# Approximate values from a learned model for possibly hypothetical materials

Formula & Functional & Remark & Electron injection barrier [eV] \\
\hline
diamond(001) covered by Ni3B & ML-r2SCAN with HSE06 band edges & this method failed a lab check & 4.43 \\
α-Ga2O3(0001) covered by LaC2 & ML-r2SCAN with HSE06 band edges & this method failed a lab check & 0.13 \\
α-Ga2O3(0001) covered by ZrNi2Ga & ML-r2SCAN with HSE06 band edges & this method failed a lab check & 0.17 \\
GaN(10-10) covered by La4Rh3 & ML-r2SCAN with HSE06 band edges & this method failed a lab check & 0.94 \\
Ti3Rh5 on AlSb(001) & ML-r2SCAN with HSE06 band edges & this method failed a lab check & 1.06 \\
NiP3 on SiGe(110) & ML-r2SCAN with HSE06 band edges & this method failed a lab check & 0.51 \\
AlN(0001) covered by La3S4 & ML-r2SCAN with HSE06 band edges & this method failed a lab check & 1.20 \\
BeTe(001) covered by ScZn & ML-r2SCAN with HSE06 band edges & this method failed a lab check & 1.35 \\
Zr3Au on AlGaN2(000-1) & ML-r2SCAN with HSE06 band edges & this method failed a lab check & 1.24 \\
ZnS(001) covered by Pd2Ge & ML-r2SCAN with HSE06 band edges & this method failed a lab check & 1.72 \\
PdCu on CdSe(000-1) & ML-r2SCAN with HSE06 band edges & this method failed a lab check & 0.14 \\
4H-SiC(000-1) covered by ScIr2 & ML-r2SCAN with HSE06 band edges & this method failed a lab check & 1.09 \\
InGaP2(110) covered by YCu2 & ML-r2SCAN with HSE06 band edges & this method failed a lab check & 0.69 \\
GaSb(001) covered by Y5Sn3 & ML-r2SCAN with HSE06 band edges & this method failed a lab check & 0.17 \\
SiGe(001) covered by PtSn4 & ML-r2SCAN with HSE06 band edges & this method failed a lab check & 0.78 \\
AlGaN2(10-10) covered by ScPd3 & ML-r2SCAN with HSE06 band edges & this method failed a lab check & 1.83 \\